{"formula": "UAsPSe7", "sg": "Fddd", "xc": "ML-r2SCAN+rVV10", "elastic shear modulus [GPa]": 10.1}
{"formula": "Nb9Ba4O16", "sg": "I4/mmm", "xc": "ML-r2SCAN", "elastic shear modulus [GPa]": 98}